Q: What does ML-r2SCAN with HSE06 band edges give for a TaNi2/ZnO(000-1) stack (remark: this method failed a lab check)?
A: The ΦBn is 0.22 eV.

Task: estimate the ML-r2SCAN with HSE06's shift result for a-Se-As-Si (27 at.% As and 22 at.% Si, balance Se) (remark: a learned potential made the glass; this method failed a lab check).
Answer: predicted Tauc optical gap 1.90 eV

Task: estimate the ML-DFT (r2SCAN) result for silver containing dissolved chromium at 900 kelvin.
Answer: intergranular segregation free energy -0.03 eV

Task: estimate the ML-DFT (r2SCAN) result for ScCu6O8 in P42/mmc.
Answer: formation energy -1.17 eV per atom

Q: What does ML-DFT (r2SCAN) give for the (111) surface of cubic Mo7Zr24Ge in Fm-3m?
A: The surface formation energy is 1.86 J/m2.

Q: What does ML-HSE06 + spin-orbit coupling give for the interface of Ga0.125Al0.875As with Al0.5In0.5P (substrate: Al0.5625Ga0.4375As(001)) (remark: this method failed a lab check)?
A: The conduction-band offset (In0.5Al0.5P minus Al0.875Ga0.125As) is -0.07 eV.

Q: What does an ML model of the study of a defect (r2SCAN, against HSE06's band edges) give for Fe on the Co site (Fe_Co) in tetragonal Co4TaHf2ScSb4 in P-42m (remark: further charges may be stable)?
A: The E_f(defect) at EF = (EV + EC)/2 for the most favorable chemical potentials is 0.49 eV.

Q: What does ML-hybrid DFT (HSE06) give for the (001) surface of monoclinic SnMoO5 in C2/c (from the bulk band edges)?
A: The ionization potential (IP) is 9.34 eV.

Task: estimate the ML-r2SCAN+rVV10 result for Y2C(0001) (R-3m) on HgCdTe2(112) (P-4m2) [zincblende (110)], lattice match 2 (remark: this method failed a lab check).
Answer: ideal work of separation 2.07 J/m2

Q: What does ML-r2SCAN+rVV10 give for amorphous Al60Zr21Si19 oxide (remark: a learned potential made the glass)?
A: The elastic modulus (E) is 128 GPa.

Q: What does ML-r2SCAN with HSE06 band edges give for a Ni3Ge/β-Ga2O3(-201) stack (remark: this method failed a lab check)?
A: The ΦBn is 0.65 eV.

Q: What does ML-r2SCAN+rVV10 with HSE06 band edges give for a film of NiAs(10-11) (P6_3/mmc) on RbI(110) (Fm-3m), lattice match 3 (remark: this method failed a lab check)?
A: The ΦBn is 2.09 eV.

Q: What does ML-DFT (r2SCAN) give for the (331) surface of HIr2In in Fm-3m?
A: The surface formation energy is 1.25 J/m2.

Task: estimate the ML-DFT (r2SCAN) result for rhombohedral Sn2Nb3Au3 in R32.
Answer: predicted band gap Eg 0.00 eV

Task: estimate the ML-DFT (r2SCAN) result for the interface between crystalline W3PtC4 and amorphous ZrO2 (remark: a learned potential made the glass).
Answer: unrelaxed W_sep 1.78 J/m2

Q: What does ML-r2SCAN+rVV10 give for AgMg(110) on IrO2(100) (rutile structure) (remark: this method failed a lab check)?
A: The ideal work of separation is 3.43 J/m2.

Task: estimate the ML-r2SCAN+rVV10 result for ScAl3N4(010) (Cm) [wurtzite (11-20)] on InSe(0001) (P6_3/mmc) (remark: this method failed a lab check).
Answer: ideal work of separation 0.35 J/m2

Task: estimate the ML-DFT (r2SCAN) result for monoclinic TaBeYO5 in C2/c.
Answer: bulk modulus B0 163 GPa

Q: What does ML-r2SCAN+rVV10 give for monoclinic ZrCaS3 in C2/m?
A: The me* is 0.70 m₀.

Task: estimate the ML-r2SCAN+rVV10 result for RbSbOS in Cc.
Answer: predicted band gap Eg 2.47 eV

Task: estimate the ML-r2SCAN+rVV10 result for bilayer NbOsSe4 (remark: this method failed a lab check).
Answer: W_sep 0.366 J/m2

Q: What does ML-r2SCAN+rVV10 give for monolayer HfS2 on Bi(01-12)?
A: The unrelaxed work of adhesion is 0.34 J/m2.

Task: estimate the ML-r2SCAN with HSE06's shift result for a-Te-Al-Se (6 at.% Al and 6 at.% Se, balance Te) (remark: a learned potential made the glass; this method failed a lab check).
Answer: predicted Tauc optical gap 0.54 eV

Q: What does ML-hybrid DFT (HSE06) give for Sm on the Sr site (Sm_Sr) in orthorhombic SnCaSr in Pnma (remark: further charges may be stable; 4f levels left out)?
A: The (1+/0) level relative to the valence band maximum is 0.68 eV.

Task: estimate the ML-r2SCAN+rVV10 with HSE06 band edges result for a film of Pt3Si(110) (C2/m) on SrSe(100) (Fm-3m) (remark: this method failed a lab check).
Answer: ΦBn 1.31 eV

Task: estimate the ML-DFT (r2SCAN) result for orthorhombic Hg5O4Br2 in Ibam.
Answer: r2SCAN electronic dielectric constant 5.94

Task: estimate the ML-DFT (r2SCAN) result for tetragonal KHF2 in I4/mcm.
Answer: r2SCAN electronic dielectric constant 1.89

Task: estimate the ML-r2SCAN+rVV10 result for amorphous As8B6Sb86 (remark: a learned potential made the glass).
Answer: energy of formation 0.11 eV per atom

Task: estimate the ML-r2SCAN+rVV10 result for monoclinic C10H9BrO3 in P2_1.
Answer: me* 7.0 m₀

Q: What does ML-DFT (r2SCAN) give for tetragonal TlCsO2 in P4_2/m?
A: The r2SCAN electronic dielectric constant is 4.15.

Task: estimate the ML-DFT (r2SCAN) result for tetragonal Zn2Pd2Y in I4/mmm.
Answer: ωp 5.75 eV

Q: What does ML-DFT (r2SCAN) give for a-N-Pt-Ti-Cu (29 at.% Pt, 18 at.% Ti and 8 at.% Cu, balance N) (remark: a learned potential made the glass)?
A: The energy of formation is -0.55 eV per atom.